# Properties predicted by machine learning for possibly hypothetical materials (not first-principles results)

1. MnPt₃B₄ (manganese platinum boride) (Pm, No. 6): ML-r²SCAN magnetic energy difference ΔE = E_other − E_FM (lowest-energy other order) -24 meV per magnetic atom
2. HP₄N₇ (Pmn2₁, No. 31): ML-r²SCAN VB1–VB2 splitting 0.001 eV